Estimates, from a fitted model

# ML-estimated highest Raman-active frequency [wavenumbers]; ML-estimated melting point [K]
CaO6Pb3Sn2 | 584, 1138
Ti0.2La0.8C0.91 | 820, 1941
AsPtS3 | 401, 883
orthorhombic GeS0.6Se0.4 (Pnma) | 303, 878
MnP0.75V0.25S3 | 579, 1168
Pd3S3Se6TeTl2 | 351, 814
Hf0.22Zr0.78SiO4 | 1019, 2176
Ce3ZrAlVO12 | 797, 1958
As2CuO6 | 829, 1231
Nd2Tc1.7Cr0.3O7 | 771, 1956
Ba3O9S2 | 1127, 1492
MnSbSe3 | 226, 976
AlNa2O8Sn3 | 779, 1643
AuInSe2 | 208, 1103
GaP0.97Bi0.03 | 375, 1530
H8LaN4Rb | 3498, 688